# Values estimated by a neural network for possibly hypothetical materials

ML-r2SCAN+rVV10 run on Ag(111) on Si-ended W5Si3(110) (W5Si3 structure) (remark: this method failed a lab check) finished: interfacial cleavage energy = 2.0 J m-2
ML-r²SCAN run on ZnY2O4 (Ima2) finished: predicted band gap = 2.8 eV
ML-r²SCAN run on TiSbSi (Cmcm), (151) surface finished: workfunction = 4.4 eV
ML-r²SCAN run on amorphous Si0.73Na0.24P0.03O1.655 (remark: a learned potential made the glass) finished: static relative permittivity εr = 4.9